# Learned estimates of DFT results for possibly hypothetical materials

According to ML-r2SCAN+rVV10 and r2SCAN, cubic Cs3 O3 Sb1 (#198) has a largest harvesting figure of 0.00 GPa.

At the ML-r2SCAN level, rhombohedral ordered MgTe0.25S0.75 (#160) shows a largest harvesting figure of 1.14 GPa.

At the ML-r2SCAN+rVV10 and r2SCAN level, triclinic Ga1 S1 Se3 Te1 (#1) shows a largest harvesting figure of 2.66 GPa.

According to ML-r2SCAN, K3VOS3 (Cmc21) has a largest harvesting figure of 0.42 GPa.